Within ML-r²SCAN+rVV10, Au(MoO3)Cl in P-1 is found to have a CBM effective mass of 1.9 m0. O9 Pd1 Ti3 in C2/c was studied in ML-r2SCAN, where its CBM effective mass equals 2.3 m0. Within ML-r2SCAN, MgBiO2Br in Cmcm is found to have a CBM effective mass of 0.6 m0. Within ML-r2SCAN, N2 O1 Te2 Y4 in C2/m is found to have a CBM effective mass of 0.9 m0. Cl6 K1 Na1 Zn2 in C2/c was studied in ML-r²SCAN+rVV10, where its CBM effective mass equals 0.5 m0. Ag2 Ba1 F2 Se2 Sr1 in P4mm was studied in ML-r2SCAN, where its CBM effective mass equals 0.3 m0. Within ML-r²SCAN+rVV10, C₁₃H₂₁NO₂ in P-1 is found to have a CBM effective mass of 7 m0. Within ML-r²SCAN+rVV10, Ca2 Cl8 Na1 Sc1 in P2/m is found to have a CBM effective mass of 10 m0. Ac1 Br1 Ge1 Mg1 in P321 was studied in ML-r²SCAN+rVV10, where its CBM effective mass equals 0.5 m0. K2 S6 Ti1 V2 in C2/m was studied in ML-r2SCAN, where its CBM effective mass equals 2.5 m0. O8 Se2 Si1 in C2/m was studied in ML-r²SCAN+rVV10, where its CBM effective mass equals 0.7 m0. Within ML-r²SCAN+rVV10, Bi1 Sc1 Te4 Tl2 in P2/m is found to have a CBM effective mass of 0.27 m0.